Surrogate-model predictions

film of tetragonal TaTe₄ (100) on orthorhombic NbB (010)
functional: surrogate r²SCAN+rVV10
ideal work of separation: 2.83 J/m2

film of monoclinic CuAl (001) on rhombohedral Ni₃Se₂ (011̄2)
functional: surrogate r²SCAN+rVV10
ideal work of separation: 1.79 J/m2

film of hexagonal MoC (112̄0) on tetragonal LaOBr (001)
functional: surrogate r²SCAN+rVV10
remark: this method failed a lab check: work of separation
ideal work of separation: 0.49 J/m2

film of trigonal Ta₂C (011̄1) on W (110) (Im3̄m)
functional: surrogate r²SCAN+rVV10
ideal work of separation: 4.81 J/m2

film of rhombohedral CaSnO₃ (0001) on cubic SrF₂ (111)
functional: surrogate r²SCAN+rVV10
ideal work of separation: 0.48 J/m2

film of cubic Cu₃VS₄ (110) on monoclinic Cu₂GeSe₃ (010)
functional: surrogate r²SCAN+rVV10
ideal work of separation: 0.74 J/m2

P6/mmm LaGa2(0001) on R3c BaB2O4(11-20)
functional: surrogate r²SCAN+rVV10
remark: this method failed a lab check: work of separation
ideal work of separation: 1.2 J/m2

Ce (001)/Re-terminated ReB₂ (0001) (rhenium diboride type) interface
functional: surrogate r²SCAN+rVV10
remark: this method has passed no lab check, and failed one on pairs that react
ideal work of separation: 3.79 J/m2

film of hexagonal Mg (101̄0) on cubic Rb₂S (111)
functional: surrogate r²SCAN+rVV10
remark: this method failed a lab check: work of separation
ideal work of separation: 0.34 J/m2

film of cubic TiC (100) on orthorhombic AlO₂H (100)
functional: surrogate r²SCAN+rVV10
remark: this method failed a lab check: work of separation
ideal work of separation: 0.44 J/m2

film of hexagonal Ti₂InN (0001) on cubic VIr₃ (110)
functional: surrogate r²SCAN+rVV10
ideal work of separation: 6.26 J/m2

film of cubic Ta (110) on cubic Ni (111)
functional: surrogate r²SCAN+rVV10
ideal work of separation: 5.22 J/m2

film of cubic Li₂S (111) on hexagonal MoTe₂ (0001)
functional: surrogate r²SCAN+rVV10
ideal work of separation: 0.29 J/m2

film of cubic MgCu₂ (110) on orthorhombic Si₂CN₄ (100)
functional: surrogate r²SCAN+rVV10
remark: this method failed a lab check: work of separation
ideal work of separation: 1.56 J/m2

I41/a BaMoO4(101) on Pnnm CaCl2(010)
functional: surrogate r²SCAN+rVV10
ideal work of separation: 0.28 J/m2

film of orthorhombic HfTe₅ (010) on cubic NiSi₂ (111)
functional: surrogate r²SCAN+rVV10
ideal work of separation: 0.43 J/m2

film of orthorhombic SiS₂ (010) on orthorhombic SrBi₂Ta₂O₉ (100)
functional: surrogate r²SCAN+rVV10
ideal work of separation: 0.32 J/m2

film of rhombohedral Bi₂Te₃ (0001) on cubic Na₂S (111)
functional: surrogate r²SCAN+rVV10
ideal work of separation: 0.34 J/m2

Mg (0001)/TiO2-terminated SrTiO₃ (001) (cubic perovskite type) interface
functional: surrogate r²SCAN+rVV10
remark: this method failed a lab check: a work of adhesion's change between two substrates
ideal work of separation: 1.3 J/m2

film of tetragonal Zr₃Te (110) on tetragonal ZnF₂ (100)
functional: surrogate r²SCAN+rVV10
remark: this method failed a lab check: work of separation
ideal work of separation: 2.86 J/m2

film of rhombohedral KLaS₂ (101̄4) on cubic TlCl (100)
functional: surrogate r²SCAN+rVV10
ideal work of separation: 0.3 J/m2

film of cubic NdMg₂ (110) on cubic Mo₃Ga (110)
functional: surrogate r²SCAN+rVV10
ideal work of separation: 3.34 J/m2

film of cubic Ge (100) on tetragonal AlInAs₂ (001) [zincblende (100)]
functional: surrogate r²SCAN+rVV10
ideal work of separation: 0.98 J/m2

Fm-3m HfB12(100) on Fm-3m ZrC(100)
functional: surrogate r²SCAN+rVV10
ideal work of separation: 3.17 J/m2

film of tetragonal FePd (001) on trigonal Ni₂In₃ (011̄1)
functional: surrogate r²SCAN+rVV10
ideal work of separation: 3.03 J/m2

CoAl (110)/Si₃N₄ (101̄0) (α-silicon nitride structure) interface
functional: surrogate r²SCAN+rVV10
remark: this method failed its lab check
ideal work of separation: 2.56 J/m2

film of cubic TiC (100) on monoclinic CoGe (100)
functional: surrogate r²SCAN+rVV10
ideal work of separation: 2.35 J/m2

Pna21 ZnSiN2(010) on Fm-3m Ar(110)
functional: surrogate r²SCAN+rVV10
ideal work of separation: 0.13 J/m2

Fd-3m LaRu2(100) on I41/amd Mo2N(001)
functional: surrogate r²SCAN+rVV10
ideal work of separation: 3.13 J/m2

film of hexagonal Ta₂GaC (0001) on monoclinic Te₂O₅ (001)
functional: surrogate r²SCAN+rVV10
remark: this method failed a lab check: work of separation
ideal work of separation: 3.56 J/m2

film of tetragonal Ba₂PbO₄ (110) on tetragonal Ca₄P₂O (001)
functional: surrogate r²SCAN+rVV10
ideal work of separation: 1.19 J/m2

film of tetragonal Pd₄Se (001) on rhombohedral Ti₂O₃ (011̄2)
functional: surrogate r²SCAN+rVV10
ideal work of separation: 2.5 J/m2